Estimates, from a fitted model

# ML-estimated band gap energy [electron-volts]; ML-estimated volume per atom [Å³]; ML-estimated Young's modulus [gigapascals]
Cu2Zn0.74Mg0.26GeSe4 = 1.41, 22.0, 70
P21/c Gd2AlO4F = 6.40, 13.09, 164
InSb2Se4I0.12Br0.88 = 1.38, 27.8, 33.9
Ca4Ge3Se9Cl2 = 2.22, 26.6, 43.5
Cu2.05Mn0.9016Co0.0784Sn0.99Se4 = 1.25, 23.7, 54
Ba3HfSe7 = 1.69, 30.0, 48.3
Sm4TiSe3.69S0.31O4 = 0.43, 19.58, 98
Rb2AgAsS4 = 2.16, 28.6, 21.7
P63/mmc RbCo0.5Cu0.5Cl3 = 2.31, 25.3, 23.4
Ca2MnS7Si2 = 3.25, 22.1, 57
Ag1.3Na0.7Al2SeS3 = 2.94, 22.2, 48.8
ErB(SbO4)2 = 3.54, 11.84, 154
Zn0.74Mg0.26Te = 2.43, 29.3, 52
As4Br0.2Cl5.8Hg7.5 = 1.83, 25.8, 31.7
Y2Ti2S4.5O0.5Se2 = 0.56, 21.3, 79
LiSb3(BiO3)4 = 2.99, 15.05, 78
FeCu0.9I0.1O2 = 1.23, 11.72, 117
TlH2Ir0.06C2.94S = 2.26, 14.74, 17.8
Rb5IO6 = 3.01, 19.60, 42.1
K2Be3PtSe6 = 1.69, 23.2, 39.0
KGaSn3Se8 = 1.81, 29.0, 31.8
Cd0.05Ga0.95Te0.13As0.87 = 1.28, 23.5, 96
Fe2.7Si0.3O4 = 1.86, 10.33, 165
Ag1.9H0.1CdSe2O6 = 3.46, 14.71, 45.2